Surrogate-model predictions

Compound & Space group & System & Functional & Result \\
\hline
HfO2 & Pca21 & complex of fluorine substituting for oxygen and phosphorus substituting for oxygen & ML-estimated HSE06 & complex binding energy with E_F at the host's own trapped hole's level -1.28 eV \\
θ-Al2O3 & C2/m & Si_O-Cr_i complex & surrogate HSE06 & binding energy (attraction positive) for Si_O(+4) + Cr_i(+3) → Si_O–Cr_i(+7) -2.83 eV \\
wurtzite GaN & P63mc & As_N-Ta_Ga complex & ML-HSE06 & Fermi-level-dependent binding energy at mid-gap 0.13 eV \\